# A fitted model's guesses for materials that may not exist (not calculations)

crystal & space group & method & result \\
\hline
Ca4Sn2Al5 & P2/m & ML-r2SCAN & absorption of a small sphere in water (700 to 1350 nm) 6.01 μm²/μm³ \\
Th$_2$TiC$_3$ & P-3m1 & ML-r2SCAN & reflectance (550 nm) 41.8 % \\